Predictions of a model fitted to DFT for real and hypothetical materials (not simulated directly)

Calculations on crystalline Cr3Pt on amorphous ZrO2 with 7 O/nm² between them with ML-DFT-r2SCAN (remark: a learned potential made the glass; this method failed a lab check) yield an effective work function of 4.8 eV. Calculations on a W₃Bi gate electrode on amorphous HfO₂, with 4.5 O/nm² at the interface with ML-DFT-r2SCAN (remark: a learned potential made the glass; this method failed a lab check) yield an effective work function of 4.5 eV. With ML-DFT-r2SCAN, we obtain for a largely disordered La₃Mn gate electrode on amorphous HfO₂ (remark: a learned potential made the glass; this method failed a lab check) an effective work function of 3.3 eV. Calculations on an AuBa gate electrode on amorphous SiO₂ with ML-DFT-r2SCAN (remark: a learned potential made the glass; this method failed a lab check) yield an effective work function of 2.9 eV. Calculations on a largely disordered Hf₃Cr gate electrode on amorphous ZrO₂, with 2 O/nm² at the interface with ML-DFT-r2SCAN (remark: a learned potential made the glass; this method failed a lab check) yield an effective work function of 3.6 eV. With ML-DFT-r2SCAN, we obtain for a CuZr gate electrode on amorphous Al₂O₃ (remark: a learned potential made the glass; this method failed a lab check) an effective work function of 3.7 eV. With ML-DFT-r2SCAN, we obtain for a Ga₃Sn gate electrode on amorphous Al₂O₃ (remark: a learned potential made the glass; this method failed a lab check) an effective work function of 4.1 eV. Calculations on a crystalline Cr₃Pt gate electrode on amorphous HfO₂, with 4.5 O/nm² at the interface with ML-DFT-r2SCAN (remark: a learned potential made the glass; this method failed a lab check) yield an effective work function of 4.7 eV. Calculations on a PbSi₃ gate electrode on amorphous ZrO₂ with ML-DFT-r2SCAN (remark: a learned potential made the glass; this method failed a lab check) yield an effective work function of 4.1 eV. With ML-DFT-r2SCAN, we obtain for a Si₃Ga gate electrode on amorphous ZrO₂ (remark: a learned potential made the glass; this method failed a lab check) an effective work function of 3.8 eV. With ML-DFT-r2SCAN, we obtain for SnW on amorphous ZrO2 (remark: a learned potential made the glass; this method failed a lab check) an effective work function of 4.3 eV. With ML-DFT-r2SCAN, we obtain for an Ag₃Sn gate electrode on amorphous ZrO₂, with 4.5 O/nm² at the interface (remark: a learned potential made the glass; this method failed a lab check) an effective work function of 5.1 eV. With ML-DFT-r2SCAN, we obtain for a crystalline CdTa gate electrode on amorphous HfO₂, with 7 O/nm² at the interface (remark: a learned potential made the glass; this method failed a lab check) an effective work function of 4.1 eV. Calculations on a Ca₃Ti gate electrode on amorphous Al₂O₃, with 4.5 O/nm² at the interface with ML-DFT-r2SCAN (remark: a learned potential made the glass; this method failed a lab check) yield an effective work function of 3.2 eV. Calculations on a Pt₃Pb gate electrode on amorphous ZrO₂ with ML-DFT-r2SCAN (remark: a learned potential made the glass; this method failed a lab check) yield an effective work function of 4.7 eV. Calculations on a crystalline MoZrC₂ gate electrode on amorphous HfO₂, with 7 O/nm² at the interface with ML-DFT-r2SCAN (remark: a learned potential made the glass; this method failed a lab check) yield an effective work function of 4.1 eV. With ML-DFT-r2SCAN, we obtain for Pb3Tc on amorphous Al2O3 with 7 O/nm² between them (remark: a learned potential made the glass; this method failed a lab check) an effective work function of 4.8 eV. Calculations on a largely disordered HfPb gate electrode on amorphous HfO₂, with 2 O/nm² at the interface with ML-DFT-r2SCAN (remark: a learned potential made the glass; this method failed a lab check) yield an effective work function of 3.6 eV. With ML-DFT-r2SCAN, we obtain for Sb3Al on amorphous ZrO2 (remark: a learned potential made the glass; this method failed a lab check) an effective work function of 3.9 eV. Calculations on a crystalline Mo₃WN₄ gate electrode on amorphous HfO₂, with 7 O/nm² at the interface with ML-DFT-r2SCAN (remark: a learned potential made the glass; this method failed a lab check) yield an effective work function of 5.3 eV. Calculations on AgTa on amorphous Al2O3 with ML-DFT-r2SCAN (remark: a learned potential made the glass; this method failed a lab check) yield an effective work function of 3.9 eV. With ML-DFT-r2SCAN, we obtain for crystalline Zr3TaN4 on amorphous SiO2 (remark: a learned potential made the glass; this method failed a lab check) an effective work function of 4.7 eV. Calculations on AuLu on amorphous HfSiO4 with ML-DFT-r2SCAN (remark: a learned potential made the glass; this method failed a lab check) yield an effective work function of 3.8 eV. Calculations on a Zr₃Pt gate electrode on amorphous Al₂O₃, with 7 O/nm² at the interface with ML-DFT-r2SCAN (remark: a learned potential made the glass; this method failed a lab check) yield an effective work function of 3.6 eV. Calculations on crystalline W3Ta on amorphous SiO2 with ML-DFT-r2SCAN (remark: a learned potential made the glass; this method failed a lab check) yield an effective work function of 4.2 eV. With ML-DFT-r2SCAN, we obtain for crystalline Ta3NbC4 on amorphous Al2O3 (remark: a learned potential made the glass; this method failed a lab check) an effective work function of 3.9 eV. Calculations on a N₃W gate electrode on amorphous HfO₂ with ML-DFT-r2SCAN (remark: a learned potential made the glass; this method failed a lab check) yield an effective work function of 4.3 eV. Calculations on a LuAg gate electrode on amorphous SiO₂ with ML-DFT-r2SCAN (remark: a learned potential made the glass; this method failed a lab check) yield an effective work function of 3.4 eV. Calculations on a Re₃Sn gate electrode on amorphous Al₂O₃ with ML-DFT-r2SCAN (remark: a learned potential made the glass; this method failed a lab check) yield an effective work function of 4.5 eV. Calculations on a crystalline W₃ScN₄ gate electrode on amorphous ZrO₂, with 2 O/nm² at the interface with ML-DFT-r2SCAN (remark: a learned potential made the glass; this method failed a lab check) yield an effective work function of 3.9 eV. Calculations on a BiTa gate electrode on amorphous HfSiO₄, with 7 O/nm² at the interface with ML-DFT-r2SCAN (remark: a learned potential made the glass; this method failed a lab check) yield an effective work function of 4.7 eV. With ML-DFT-r2SCAN, we obtain for a crystalline HfWC₂ gate electrode on amorphous HfSiO₄, with 2 O/nm² at the interface (remark: a learned potential made the glass; this method failed a lab check) an effective work function of 5.0 eV.